Estimates, from a fitted model

For each compound: ML-estimated band gap energy [eV]; ML-estimated average atomic volume [Å³ per atom]; ML-estimated formation enthalpy [eV/atom]; ML-estimated bulk modulus [gigapascals]; ML-estimated thermal conductivity [W/m·K]
In0.99Ga0.01N = 0.9, 15.28, -0.09, 130, 63
KRbZrS3 = 2.5, 28.7, -1.7, 25.3, 1.21
AlSe = 2.3, 24.3, -1.0, 30.1, 14.3
Cd12Si17(Fe4O29)2 = 2.9, 11.31, -2.4, 144, 4.20
Nd2TaScO6 = 1.1, 13.00, -3.6, 162, 2.29
Ca4MnZn4Sn2S13 = 2.5, 22.8, -1.3, 50.1, 1.26
Ba2InAsSe5 = 2.0, 29.0, -1.3, 39.7, 0.58
ErCr0.99Sc0.01O3 = 3.3, 10.83, -3.2, 203, 4.01
CuGa0.17In0.83Te2 = 1.0, 29.1, -0.33, 43.7, 3.17
SnCl4 = 4.6, 31.7, -1.1, 8.1, 1.25
Na0.95Cs0.05La2TaO6 = 4.5, 14.10, -3.3, 95, 1.92
Na2PbAs2Se5 = 1.5, 26.4, -0.55, 26.1, 0.58
Ga3As2Sb = 0.9, 24.5, -0.34, 68, 12.4
RbTmZnTe3 = 1.7, 33.6, -1.2, 22.5, 0.90
Ge0.66Ba0.34S = 2.3, 25.4, -1.1, 34.1, 0.95
PrAs5O14 = 4.4, 13.37, -1.8, 70, 2.83